Estimated by a model fitted to DFT

{"formula": "InP", "sg": "F-43m", "case": "Mo interstitial with charge +2, zinc-blende", "xc": "ML-predicted r2SCAN", "rate-limiting migration barrier [eV]": 1.16}
{"formula": "TiO2", "sg": "P42/mnm", "case": "interstitially diffusing As in charge state +1, rutile", "xc": "surrogate r2SCAN", "diffusion barrier [eV]": 0.84}
{"formula": "Sc2O3", "case": "Sn on interstitial sites with charge 0, bixbyite", "xc": "surrogate HSE06", "migration barrier [eV]": 1.17}
{"formula": "ZnS", "sg": "F-43m", "case": "Sn migration by the vacancy mechanism, zinc-blende, on Zn's site, paired with a vacancy of Zn, charge 0", "xc": "estimated r2SCAN", "energy barrier for diffusion (excluding formation) [eV]": 1.65}
{"formula": "Y2O3", "sg": "Ia-3", "case": "Ga_O–V_O pair in the -1 charge state, bixbyite", "xc": "ML-estimated HSE06", "energy barrier for diffusion (excluding formation) [eV]": 2.68}
{"formula": "monoclinic HfO2", "case": "vacancy-mediated As_O (V_O partner) [-1]", "xc": "ML-r2SCAN", "migration enthalpy [eV]": 3.25}
{"formula": "SiC", "case": "Y_C–V_C complex carrying total charge -1, 4H", "xc": "surrogate r2SCAN", "migration barrier [eV]": 4.66}
{"formula": "Hf0.5Zr0.5O2 in hafnia's polar orthorhombic form, with Hf and Zr in alternate (001) planes", "case": "interstitial Sc [+1]", "xc": "ML-HSE06", "migration barrier [eV]": 2.1}
{"formula": "BeO", "case": "Se on the O site paired with a O vacancy in the 0 charge state, wurtzite", "xc": "estimated HSE06", "diffusion barrier [eV]": 5.48}
{"formula": "Al2O3", "sg": "C2/m", "case": "C_Al with a neighbouring V_Al carrying total charge -2, θ-phase", "xc": "ML-predicted HSE06", "diffusion barrier [eV]": 3.3}
{"formula": "ZnO", "case": "Mo(i)^+3, wurtzite", "xc": "estimated HSE06", "long-range migration barrier [eV]": 1.32}
{"formula": "C", "sg": "Fd-3m", "case": "Mo migration by the vacancy mechanism, diamond-cubic, on C's site, paired with a vacancy of C, charge +1", "xc": "ML-HSE06", "rate-limiting migration barrier [eV]": 8.62}
{"formula": "BAs", "sg": "F-43m", "case": "interstitial Mn atom in charge state +2, zinc-blende", "xc": "ML-r2SCAN", "kinetic barrier to long-range diffusion [eV]": 1.97}
{"formula": "Si3N4", "case": "As on the N site paired with a N vacancy, q = +3, β-phase", "xc": "ML-r2SCAN", "migration barrier [eV]": 3.92}
{"formula": "GeO2", "sg": "P3121", "case": "tellurium migration by the interstitial mechanism, α-quartz, charge +2", "xc": "ML-estimated r2SCAN", "activation energy for migration [eV]": 0.9}
{"formula": "HfSiO4", "case": "Ge interstitial, q = +2, zircon-type", "xc": "surrogate r2SCAN", "rate-limiting migration barrier [eV]": 0.74}
{"formula": "TiSi2", "case": "Si-site Ru with an adjacent Si vacancy, C54", "xc": "estimated r2SCAN", "migration barrier [eV]": 1.6}
{"formula": "Si2N2O", "case": "Ru_int, q = +1, orthorhombic", "xc": "estimated r2SCAN", "rate-limiting migration barrier [eV]": 0.65}
{"formula": "CaF2", "sg": "Fm-3m", "case": "Br atom at an interstitial site in charge state +1, fluorite-type", "xc": "ML-estimated HSE06", "migration energy [eV]": 1.36}
{"formula": "GaAs", "sg": "F-43m", "case": "substitutional I on the As sublattice diffusing with a As vacancy, q = -1, zinc-blende", "xc": "ML-r2SCAN", "energy barrier for diffusion (excluding formation) [eV]": 3.11}
{"formula": "SiGe", "sg": "F-43m", "case": "Mn interstitial in charge state +3, ordered zinc-blende", "xc": "surrogate HSE06", "activation energy for migration [eV]": 0.92}
{"formula": "InGaZnO4", "case": "Fe on interstitial sites in charge state +1, ordered crystalline", "xc": "estimated r2SCAN", "migration barrier [eV]": 0.38}
{"formula": "zinc-blende ZnTe", "case": "+1 state of P in interstitial configuration", "xc": "ML-estimated HSE06", "activation energy for migration [eV]": 0.59}
{"formula": "CdTe", "sg": "F-43m", "case": "bromine migration by the interstitial mechanism, zinc-blende, charge -1", "xc": "ML-r2SCAN", "diffusion barrier [eV]": 0.82}
{"formula": "SiO2", "sg": "P3221", "case": "Ga(i)^+3, α-quartz", "xc": "surrogate r2SCAN", "hopping barrier for long-range diffusion [eV]": 0.2}
{"formula": "ZrO2", "sg": "P42/nmc", "case": "migration of interstitial Ru, tetragonal, charge +2", "xc": "ML-HSE06", "activation energy for migration [eV]": 2.8}
{"formula": "Ga2O3", "sg": "C2/m", "case": "W_i^+3, β-phase", "xc": "ML-HSE06", "migration energy [eV]": 1.66}
{"formula": "Mo", "case": "vacancy-mediated K_Mo (V_Mo partner), bcc", "xc": "ML-predicted r2SCAN", "migration barrier [eV]": 1.8}
{"formula": "fcc Cu", "case": "F(Cu) diffusing via V(Cu)", "xc": "ML-r2SCAN", "migration barrier [eV]": 0.65}
{"formula": "ZrSiO4", "sg": "I41/amd", "case": "Sb_int(-1), zircon-type", "xc": "surrogate r2SCAN", "diffusion barrier [eV]": 0.5}
{"formula": "LiTaO3", "case": "Pt interstitial, q = +2, rhombohedral", "xc": "estimated HSE06", "migration barrier [eV]": 2.02}
{"formula": "AlN", "sg": "P63mc", "case": "interstitially diffusing S in charge state +2, wurtzite", "xc": "surrogate r2SCAN", "migration enthalpy [eV]": 1.72}